formula, space group, method, surface energy γ [J m-2]
Zn6Cd11SnSe6S12(101) surface, P1, ML-r2SCAN+rVV10, 0.50
SrPdNpS3(11-1) surface, P2_1/m, ML-r2SCAN+rVV10, 0.76
Pu5AsS4(105) surface, Immm, ML-r2SCAN meta-GGA, 0.79
BaCa4Se5(001) surface, I4/mmm, ML-r2SCAN meta-GGA, 0.37